A machine-learned model estimated all of the following values to approximate the stated functional; they are not calculations or measurements. Some random noise has been added.

The segregation energy per atom (most stable interface position minus a position inside the semiconductor) that ML-r2SCAN assigns to S substituting for Si sitting between the amorphous scandium oxide film and the Si$_3$Ge(001) surface (remark: an idealized interface; a learned potential made the glass) is about -1.9 eV.
For the energy of segregation (dopant at the optimal interface site minus dopant in the semiconductor) of Te occupying one Si site at the buried interface of lutetium-covered silicon(001) (remark: an idealized interface), ML-r2SCAN yields -2.97 eV.
Question: For a substitutional In atom in the interfacial region of beryllium/silicon(110) (remark: an idealized interface), what is the energy of segregation (dopant at the optimal interface site minus dopant in the semiconductor) in ML-r2SCAN? Answer: -1.6 eV.
Using ML-r2SCAN, we find that the segregation energy (final minus initial energy as the dopant leaves the semiconductor interior for the best interface site) for the P-on-Si substitution at the interface of Ti$_5$Ge$_3$ on SiGe(110) (remark: an idealized interface) is -1.4 eV.
Here the solute segregation energy (energy with the dopant at its preferred interface site less that with it in the semiconductor) for Hf$_5$Si$_3$ on germanium(001) with a substitutional N atom at the interface (remark: an idealized interface) is given by ML-r2SCAN as -4.5 eV.
For the best-site segregation energy for the Al interstitial at the SiGe(110) face beneath a layer of platinum (remark: an idealized interface), the ML-r2SCAN value is about -4.1 eV.
For an extra Na atom between lattice sites where indium (body-centred tetragonal) meets silicon(111) (remark: an idealized interface), the interface segregation energy (referenced to the dopant inside the semiconductor, negative if the best interface site attracts it) at the ML-r2SCAN level of theory is -2.04 eV.
Turning to an interstitial Ag atom placed at the amorphous Zr$_{0.8}$Sc$_{0.2}$O$_{1.9}$-on-germanium(001) interface (remark: an idealized interface; a learned potential made the glass), the ML-r2SCAN best-site segregation energy amounts to about -1.91 eV.
For the energy of segregation (dopant at the optimal interface site minus dopant in the semiconductor) for an extra Cu atom between lattice sites at the silicon(110) face beneath a layer of nickel germanide (remark: an idealized interface), the ML-r2SCAN value is -1.7 eV.
The ML-r2SCAN result for the segregation energy (negative when the best interface site is more stable than a site inside the semiconductor) of a single O interstitial at the interface of SiGe(110) with an overlayer of trimolybdenum silicide (A15) (remark: an idealized interface) is -0.35 eV.
